Approximate values: calculated results with some random noise added.

In the case of GaN covered by a-Ti0.8Nd0.2O1.9 (remark: a learned potential made the glass; this method failed a lab check: barrier for electrons; 4f levels left out), the electron barrier from approximate r²SCAN with hybrid band edges is about 0.5 eV.
Note on V_Zn-mediated Sc_Zn diffusion in ZnSe (-1 charge state): top of the highest hop in which the guest moves with approximate DFT (r2SCAN) is 0.8 eV.
The short answer is that the approximate DFT (r2SCAN) segregation energy (from the interior of GaAs) for Ge substituting for Al or Ga at the Al0.5Ga0.5As/GaAs(001) interface (impurity sheet density 0.78×10¹⁴ cm⁻²) is about 0.00 eV.
For V_Ag-mediated Co_Ag diffusion in Ag, the approximate DFT (r2SCAN) vacancy formation energy is 0.53 eV.
Checked the approximate PBE0 binding energy (positive if they attract) (As_Ge(+1) + N_O(0) → As_Ge–N_O(+1)) for an As dopant on a Ge site next to a N dopant on an O site (As_Ge–N_O) in argutite (GeO2) and got 0.2 eV.
In the case of Bi in Ta at 700 K, the segregation energy at the deepest site from approximate DFT (r2SCAN) is about -0.34 eV.
